Rough figures, taken from calculations and perturbed at random.

Note that the approximate r2SCAN+rVV10 with HSE06 band edges VBO (film relative to the substrate) for the orthorhombic P₂O₅(100)/orthorhombic GeAsSe(001) interface is -4.44 eV.
Here the VBO (film relative to the substrate) for the half-Heusler LiZnN(110)/orthorhombic SrN₆(011) interface is given by approximate r2SCAN+rVV10 with HSE06 band edges as about 2.81 eV.
Within the approximate r2SCAN+rVV10 with HSE06 band edges approximation, the VBO (film relative to the substrate) for the zinc-blende AlSb(110)/tetragonal BaSrTi₂O₆(100) [perovskite (110)] interface takes the value 2.81 eV.
According to approximate r2SCAN+rVV10 with HSE06 band edges, the VBO (film relative to the substrate) for the rhombohedral Bi₂Te₃(0001)/hexagonal PbI₂(0001) [4H polytype] interface equals 1.13 eV.
In the approximate r2SCAN+rVV10 with HSE06 band edges description of P-421m AgYTe2(001) on I-43d Bi4Ge3O12(100), the VBO (film relative to the substrate) is 2.62 eV.
In the case of the orthorhombic TlF(100)/cubic GaN(110) interface, the VBO (film relative to the substrate) from approximate r2SCAN+rVV10 with HSE06 band edges is about -0.42 eV.
For the tetragonal Ca₂ZnN₂(001)/cubic MgAl₂O₄(100) interface, the VBO (film relative to the substrate) expected from approximate r2SCAN+rVV10 with HSE06 band edges is 4.5 eV.
Evaluating the VBO (film relative to the substrate) for the loellingite FeAs₂(010)/orthorhombic Ag₂O₃(010) interface with approximate r2SCAN+rVV10 with HSE06 band edges gives about 0.45 eV.
Modelling the rhombohedral AlF₃(101̄4)/orthorhombic ScAlN₂(110) [wurtzite (10-10)] interface with approximate r2SCAN+rVV10 with HSE06 band edges, one finds that the VBO (film relative to the substrate) is about -3.9 eV.
Method: approximate r2SCAN+rVV10 with HSE06 band edges; property: VBO (film relative to the substrate); structure: the cation-ordered rock-salt Li₃NbO₄(100)/cubic CaSe(100) interface; value: about -2.39 eV.
Entry for P3121 BaZnO2(01-12) on F-43m CdSe(100): approximate r2SCAN+rVV10 with HSE06 band edges VBO (film relative to the substrate) = about -0.6 eV.
Next is the cubic LaN(100)/pyrite-type PtAs₂(100) interface, where approximate r2SCAN+rVV10 with HSE06 band edges puts the VBO (film relative to the substrate) at about -1.00 eV.
Turning to the orthorhombic Ge₂ON₂(110)/orthorhombic BaSiN₂(010) interface, the approximate r2SCAN+rVV10 with HSE06 band edges VBO (film relative to the substrate) amounts to -3.29 eV.
